# Machine-learning estimates for possibly hypothetical materials (not simulated directly)

We ran ML-HSE06 with spin–orbit coupling on In0.375Ga0.625As0.5Sb0.5/In0.6875Al0.3125As0.875Sb0.125 on GaSb(001) (remark: this method failed a lab check) and found that its CBO (In0.6875Al0.3125As0.875Sb0.125 relative to In0.375Ga0.625As0.5Sb0.5) is 0.01 eV.
We ran ML-HSE06 with spin–orbit coupling on the In0.0625Ga0.9375As0.8125Sb0.1875–InAlAs (In fraction 0.3125) heterointerface (substrate: AlAs0.875Sb0.125(001)) (remark: this method failed a lab check) and found that its CBO (In0.3125Al0.6875As relative to In0.0625Ga0.9375As0.8125Sb0.1875) is 0.45 eV.
We ran ML-HSE06 with spin–orbit coupling on the In0.125Al0.25Ga0.625As0.5625Sb0.4375–In0.875Ga0.125As0.625P0.375 heterointerface (substrate: InP(001)) (remark: this method failed a lab check) and found that its CBO (In0.875Ga0.125As0.625P0.375 relative to In0.125Al0.25Ga0.625As0.5625Sb0.4375) is -0.59 eV.
We ran ML-HSE06 with spin–orbit coupling on the Hg0.0625Mg0.9375Te0.875Se0.125–Fe heterointerface (substrate: GaAs(001)) (remark: this method failed a lab check) and found that its CBO (Fe relative to Hg0.0625Mg0.9375Te0.875Se0.125) is -0.10 eV.
When the InP–InAsP (P fraction 0.6875) heterointerface (substrate: GaP(001)) is calculated with ML-HSE06 with spin–orbit coupling (remark: this method failed a lab check), the CBO (InAs0.3125P0.6875 relative to InP) is -0.14 eV.
We ran ML-HSE06 with spin–orbit coupling on the Si0.65625Ge0.28125Sn0.0625–Ge heterointerface (substrate: Ge(110)) (remark: this method failed a lab check) and found that its CBO (Ge relative to Si0.65625Ge0.28125Sn0.0625) is 0.20 eV.
When Al0.0625Ga0.9375As0.125Sb0.875/GaAs on GaSb(001) is calculated with ML-HSE06 with spin–orbit coupling (remark: this method failed a lab check), the CBO (GaAs relative to Al0.0625Ga0.9375As0.125Sb0.875) is -0.58 eV.
When the MgS–InAlAs (In fraction 0.25) heterointerface (substrate: ZnSe(001)) is calculated with ML-HSE06 with spin–orbit coupling (remark: this method failed a lab check), the CBO (In0.25Al0.75As relative to MgS) is -0.21 eV.
We ran ML-HSE06 with spin–orbit coupling on the In0.0625Ga0.9375As0.625P0.375–In0.0625Ga0.9375As0.1875P0.8125 heterointerface (substrate: GaAs(001)) (remark: this method failed a lab check) and found that its CBO (In0.0625Ga0.9375As0.1875P0.8125 relative to In0.0625Ga0.9375As0.625P0.375) is 0.04 eV.
We ran ML-HSE06 with spin–orbit coupling on the Al0.625Ga0.375As0.5625P0.4375–GaAs heterointerface (substrate: GaAs(001)) (remark: this method failed a lab check) and found that its CBO (GaAs relative to Al0.625Ga0.375As0.5625P0.4375) is -0.08 eV.
We ran ML-HSE06 with spin–orbit coupling on the Hg0.1875Zn0.8125S0.125Te0.875–MgS heterointerface (substrate: GaAs(110)) (remark: this method failed a lab check) and found that its CBO (MgS relative to Hg0.1875Zn0.8125S0.125Te0.875) is 0.49 eV.
We ran ML-HSE06 with spin–orbit coupling on the AlAsP (P fraction 0.9375)–In0.5Al0.25Ga0.25P heterointerface (substrate: GaAs(110)) (remark: this method failed a lab check) and found that its CBO (In0.5Al0.25Ga0.25P relative to AlAs0.0625P0.9375) is 0.43 eV.